Estimated by a model fitted to DFT

According to ML-predicted HSE06, the complex formed by a W-on-Hf substitution and a Sc-on-Hf substitution (W$_{\mathrm{Hf}}$–Sc$_{\mathrm{Hf}}$) in ferroelectric orthorhombic HfO$_2$ has a binding energy (positive if they attract) (Sc_Hf(0) + W_Hf(+2) → Sc_Hf–W_Hf(+2)) of 0.18 eV.